Machine-learning estimates, not calculations

Formula, Functional, Remark, Ideal work of separation (W_sep) [J/m²]
SiO2 (110) [I-42d]/orthorhombic CdP2 (010) junction, ML-r2SCAN+rVV10, -, 1.68
hexagonal Sr (10-11)/hexagonal V2AlC (0001) junction, ML-r2SCAN+rVV10, -, 1.97
Fm-3m Ir(111) on P63/mcm Y5Si3(0001), ML-r2SCAN+rVV10, -, 4.37
hexagonal Nd (0001)/rhombohedral RbLaO2 (0001) junction, ML-r2SCAN+rVV10, this method failed a lab check: work of separation, 0.26
CsCl-type TiTc (100)/tetragonal Ni3P (110) junction, ML-r2SCAN+rVV10, -, 4.3
trigonal SrMg2N2 (0001)/cubic GaN (110) junction, ML-r2SCAN+rVV10, -, 1.91
R-3m Pt2Te3(0001) on P63/m LaBr3(10-10), ML-r2SCAN+rVV10, this method failed a lab check: work of separation, 0.23
F-43m ZnTe(110) on Immm RbO(011), ML-r2SCAN+rVV10, -, 0.2
CsCl-type HoMg (110)/orthorhombic Nb2B3 (010) junction, ML-r2SCAN+rVV10, -, 3.17
half-Heusler YPtSb (100)/trirutile MgSb2O6 (001) junction, ML-r2SCAN+rVV10, -, 2.89
cubic Nb3Pt (110)/MAX-phase Ti2GaN (0001) junction, ML-r2SCAN+rVV10, -, 4.93
FeSi-type PdGa (100)/cubic Laves phase MgCu2 (100) junction, ML-r2SCAN+rVV10, -, 2.76